Machine-learning estimates, not calculations

Calculations on the TiPtGe (110)/BeSe (110) interface with ML-r2SCAN+rVV10 yield a work of interfacial separation of 1.12 J/m².
Calculations on the fcc Co (110)/KBrO$_{3}$ (11$\bar{2}$0) interface with ML-r2SCAN+rVV10 (remark: this method failed a lab check: work of separation) yield a work of interfacial separation of 3.07 J/m².
With ML-r2SCAN+rVV10, we obtain for the TiSi$_{2}$ (001) (Fddd)/HfS$_{2}$ (0001) interface (remark: this method failed a lab check: work of separation) a work of interfacial separation of 0.7 J/m².
With ML-r2SCAN+rVV10, we obtain for Pm-3m ScPt3(110) on Fm-3m Ca(100) a work of interfacial separation of 3.76 J/m².
Calculations on the β-W (110)/ScNi$_{2}$ (100) interface with ML-r2SCAN+rVV10 yield a work of interfacial separation of 4.72 J/m².
With ML-r2SCAN+rVV10, we obtain for P63/mmc Mg(10-10) on Pm-3m MgPd(100) a work of interfacial separation of 3.02 J/m².
With ML-r2SCAN+rVV10, we obtain for the TaAs (001)/BaSe (100) interface (remark: this method failed a lab check: work of separation) a work of interfacial separation of 1.35 J/m².
With ML-r2SCAN+rVV10, we obtain for the tetragonal YSi$_{2}$ (001)/HoTe (100) interface a work of interfacial separation of 1.23 J/m².
With ML-r2SCAN+rVV10, we obtain for Pm-3m ScPd3(100) on Pca21 HfO2(100) (remark: this method failed a lab check: work of separation) a work of interfacial separation of 1.79 J/m².
With ML-r2SCAN+rVV10, we obtain for the Ti$_{3}$Al (0001)/Li (110) interface a work of interfacial separation of 1.98 J/m².
With ML-r2SCAN+rVV10, we obtain for the TaRu (111)/TiSi$_{2}$ (010) (Fddd) interface a work of interfacial separation of 4.31 J/m².
With ML-r2SCAN+rVV10, we obtain for the Ru$_{2}$Si (100)/Si (100) interface (remark: this method failed a lab check: work of separation) a work of interfacial separation of 5.45 J/m².
With ML-r2SCAN+rVV10, we obtain for the LiC (101)/SiB$_{3}$ (110) interface a work of interfacial separation of 2.16 J/m².
With ML-r2SCAN+rVV10, we obtain for the ScPt$_{3}$ (111)/Pt (100) interface a work of interfacial separation of 4.21 J/m².
Calculations on the Fe$_{3}$Al$_{2}$Si$_{4}$ (021)/ZrGe$_{2}$ (010) interface with ML-r2SCAN+rVV10 yield a work of interfacial separation of 3.13 J/m².
With ML-r2SCAN+rVV10, we obtain for Pt$_{3}$Sn (111) on CaSnO$_{3}$ (001) (orthorhombic perovskite structure) (remark: this method failed a lab check: a work of adhesion's change between two substrates) a work of separation (WoS) of 1.38 J/m².
Calculations on the Nb (110)/Ni$_{3}$Sn$_{4}$ (001) interface with ML-r2SCAN+rVV10 yield a work of interfacial separation of 3.25 J/m².
Calculations on the ZrB$_{2}$ (11$\bar{2}$0)/TiAlN$_{2}$ (001) [rock salt (100)] interface with ML-r2SCAN+rVV10 yield a work of interfacial separation of 3.18 J/m².
Calculations on the TiSi$_{2}$ (021) (Cmcm)/WSi$_{2}$ (101) interface with ML-r2SCAN+rVV10 yield a work of interfacial separation of 2.76 J/m².
Calculations on P-3m1 CaCd2Sb2(0001) on P-3m1 CaI2(0001) with ML-r2SCAN+rVV10 yield a work of interfacial separation of 0.24 J/m².
With ML-r2SCAN+rVV10, we obtain for the CaPdF$_{6}$ (01$\bar{1}$2)/BaWO$_{4}$ (101) interface a work of interfacial separation of 0.44 J/m².
Calculations on P-6m2 WN(10-10) on P-3m1 Nd2O2Se(01-11) with ML-r2SCAN+rVV10 (remark: this method failed a lab check: work of separation) yield a work of interfacial separation of 0.84 J/m².
Calculations on the NbAs$_{2}$ (10$\bar{1}$)/TaS$_{2}$ (0001) interface with ML-r2SCAN+rVV10 yield a work of interfacial separation of 0.53 J/m².
Calculations on the Pt (100)/ZrPtGe (001) interface with ML-r2SCAN+rVV10 yield a work of interfacial separation of 4.53 J/m².
Calculations on the Sr$_{3}$SnO (100)/tetragonal ZrO$_{2}$ (001) interface with ML-r2SCAN+rVV10 (remark: this method failed a lab check: work of separation) yield a work of interfacial separation of 1.78 J/m².
With ML-r2SCAN+rVV10, we obtain for the HfGe$_{2}$ (001)/WO$_{3}$ (001) interface (remark: this method failed a lab check: work of separation) a work of interfacial separation of 0.98 J/m².
Calculations on Pm-3m TiIr3(100) on C2/m Sr2Ru3O10(10-1) with ML-r2SCAN+rVV10 yield a work of interfacial separation of 4.92 J/m².
With ML-r2SCAN+rVV10, we obtain for Cmcm CaTi2O4(010) on Cmcm Zr3AlN(001) a work of interfacial separation of 3.05 J/m².
With ML-r2SCAN+rVV10, we obtain for the Cu$_{3}$Al (100)/MnSb (10$\bar{1}$1) interface a work of interfacial separation of 2.11 J/m².
With ML-r2SCAN+rVV10, we obtain for the LiC (011)/Pr$_{2}$O$_{2}$Se (01$\bar{1}$1) interface a work of interfacial separation of 0.72 J/m².
With ML-r2SCAN+rVV10, we obtain for R-3c Ni3C(10-14) on Pm-3m SmRh(110) a work of interfacial separation of 3.38 J/m².
With ML-r2SCAN+rVV10, we obtain for Mo(110) on WO2(111) (tugarinovite structure) (remark: this method has passed no lab check, and failed one on pairs that react) a work of separation (WoS) of 2.61 J/m².